Learned estimates of DFT results for materials that may not exist (not first-principles results).

formula	theory	remark	work of interfacial separation [J/m²]
SrCaSn(100)/indium phosphide (111)A junction, fit 2	ML-r2SCAN+rVV10	this method failed a lab check	1.37